Rh8Sc3Mg9Ca4 (P-31m, #162) / ML-DFT-r2SCAN / Pugh ratio (K/G) 2.5
NiCu3Co12Ga6B2 (P4/mmm, #123) / ML-DFT-r2SCAN / Pugh ratio (K/G) 2.1
BiLuK3Cl9 (P-3m1, #164) / ML-r2SCAN+rVV10 / Pugh ratio (K/G) 2.1
ZrPPd10Ru2 (Pnnm, #58) / ML-DFT-r2SCAN / Pugh ratio (K/G) 3.1
AgY2NaS4 (Imma, #74) / ML-r2SCAN+rVV10 / Pugh ratio (K/G) 2.1
ScCu4Ga (F-43m) / ML-DFT-r2SCAN / Pugh ratio (K/G) 2.1
CaBiY2O6 (C2/c, #15) / ML-DFT-r2SCAN / Pugh ratio (K/G) 2.3
Pt4CuAl5 (P4/mmm) / ML-DFT-r2SCAN / Pugh ratio (K/G) 3.6
NbRhB3 (Cmcm) / ML-DFT-r2SCAN / Pugh ratio (K/G) 1.8
GaPt4La2Ge3 (P-4m2, #115) / ML-DFT-r2SCAN / Pugh ratio (K/G) 4.1
Ti3Sc2MgN6 (C2/m, #12) / ML-DFT-r2SCAN / Pugh ratio (K/G) 1.3
Ga4La3Ge2 (C2/m, #12) / ML-DFT-r2SCAN / Pugh ratio (K/G) 1.3
Al2TeSe2S9 (P63/m, #176) / ML-DFT-r2SCAN / Pugh ratio (K/G) 1.8
K5V3O10 (P41212) / ML-DFT-r2SCAN / Pugh ratio (K/G) 2.0
Ag2Sr3Sc2 (R3m, #160) / ML-DFT-r2SCAN / Pugh ratio (K/G) 2.6
YSc5C3 (C2/m) / ML-DFT-r2SCAN / Pugh ratio (K/G) 1.6